# Values estimated by a neural network (not simulated directly)

Calculations on the Ca0.5Pb0.5ZrO3–Ba0.5Sr0.5Zr0.75Hf0.25O3 heterointerface, (001) orientation, at the in-plane lattice constant of Sr0.5Ca0.5Zr0.75Ti0.25O3 with an ML model of a dielectric-dependent hybrid with spin–orbit coupling (remark: this method failed a lab check) yield a conduction band offset of the second layer with respect to the first layer of -0.22 eV. Calculations on C15H11ClN2O3 (space group P-1, #2) with ML-r2SCAN+rVV10 yield a ΔH_f of -0.15 eV per atom. Calculations on a-Lu0.71Si0.29O1.645 with ML-r2SCAN with HSE06's shift (remark: a learned potential made the glass; this method failed a lab check) yield an estimated optical gap E_opt from Tauc extrapolation of 5.61 eV. With ML-DFT (r2SCAN), we obtain for amorphous Si69Ge31 oxynitride with 19% N (remark: a learned potential made the glass) a dielectric constant κ (static) of 5.31. Calculations on KTaO3/YIn0.5Lu0.5O3 on SrHfO3(001) with an ML model of a dielectric-dependent hybrid with spin–orbit coupling (remark: this method failed a lab check) yield a conduction band offset of the second layer with respect to the first layer of 2.13 eV. With ML-r2SCAN+rVV10, we obtain for In2GdCuBr6 (space group C2, #5) an effective hole mass of 2.02 mₑ. Calculations on crystalline W3AlN4 in contact with amorphous ZrO2 with ML-DFT (r2SCAN) (remark: a learned potential made the glass; this method failed a lab check) yield a metal gate effective work function of 4.13 eV. With ML-DFT (r2SCAN), we obtain for AlCu4Mg (space group F-43m) an incompressibility of 124 GPa.